Crystal & Symmetry & Theory & Result \\
\hline
Ni$_3$HO$_6$Tb & Pnma, No. 62 & ML-r2SCAN+rVV10 & effective mass of a hole (m*$_h$) 2.46 mₑ \\
C28H22Cd3O20P4 & P-1 & ML-r2SCAN+rVV10 & effective mass of a hole (m*$_h$) 8.1 mₑ \\
Mg$_2$ZnBr$_6$·12H$_2$O & R$\bar{3}$, No. 148 & ML-r2SCAN+rVV10 & effective mass of a hole (m*$_h$) 9.0 mₑ \\
La3EuUCrGeO12 & C2/c & ML-r2SCAN+U & effective mass of a hole (m*$_h$) 15.3 mₑ \\
Li$_3$ScP$_2$O$_8$ & C2/m, No. 12 & ML-r2SCAN meta-GGA & effective mass of a hole (m*$_h$) 3.4 mₑ \\
CsSn2(AsO4)3 & R-3 & ML-r2SCAN meta-GGA & effective mass of a hole (m*$_h$) 11.5 mₑ \\
CoBaF$_6$ & C2/m, No. 12 & ML-r2SCAN+U & effective mass of a hole (m*$_h$) 6.2 mₑ \\
Bi$_3$S$_4$Cl & R3m, No. 160 & ML-r2SCAN+rVV10, without spin-orbit coupling, averaged at 300 K & ⟨m$_h$*⟩ 1.07 mₑ \\
GaCN$_2$ & Cmcm, No. 63 & ML-r2SCAN meta-GGA & effective mass of a hole (m*$_h$) 0.71 mₑ \\
ScAgCaS$_2$Se & Cmcm, No. 63 & ML-r2SCAN+rVV10 & effective mass of a hole (m*$_h$) 0.74 mₑ \\
AgFeVP$_4$O$_{14}$ & P1, No. 1 & ML-r2SCAN+U & effective mass of a hole (m*$_h$) 10.9 mₑ \\
RbScCl4 & Pbcn & ML-r2SCAN+rVV10 & effective mass of a hole (m*$_h$) 7.0 mₑ \\
BaSrCa2Cd2P4 & Cmc21 & ML-r2SCAN+rVV10 & effective mass of a hole (m*$_h$) 0.50 mₑ \\
MnZnF$_5$ & C2/c, No. 15 & ML-r2SCAN+U & effective mass of a hole (m*$_h$) 2.96 mₑ \\
InIrSnF6 & P3m1 & ML-r2SCAN+U+rVV10 & effective mass of a hole (m*$_h$) 5.2 mₑ \\
SnZnSr$_2$O$_5$ & C2, No. 5 & ML-r2SCAN+rVV10, averaged at 300 K & ⟨m$_h$*⟩ 1.52 mₑ \\
NiH$_{18}$C$_{20}$SeS$_4$O$_8$ & P$\bar{1}$, No. 2 & ML-r2SCAN+rVV10 & effective mass of a hole (m*$_h$) 7.4 mₑ \\
Tl2CaO4 & Cmcm & ML-r2SCAN meta-GGA & effective mass of a hole (m*$_h$) 1.76 mₑ \\
Ge(SO4)Cl & C2/c & ML-r2SCAN+U & effective mass of a hole (m*$_h$) 3.08 mₑ \\
AlInHgS$_4$ & I$\bar{4}$, No. 82 & ML-r2SCAN+rVV10 & effective mass of a hole (m*$_h$) 1.46 mₑ \\
EuSeO$_5$H & P2$_1$/c, No. 14 & ML-r2SCAN meta-GGA & effective mass of a hole (m*$_h$) 12.1 mₑ \\
Ba$_2$FeO$_6$H$_6$ & P2$_1$/c, No. 14 & ML-r2SCAN+U & effective mass of a hole (m*$_h$) 31.2 mₑ \\
Na2Nb4O11 & Cc & ML-r2SCAN meta-GGA & effective mass of a hole (m*$_h$) 4.5 mₑ \\
Cs$_3$AcAs$_2$S$_8$ & P$\bar{3}$m1, No. 164 & ML-r2SCAN meta-GGA & effective mass of a hole (m*$_h$) 2.09 mₑ \\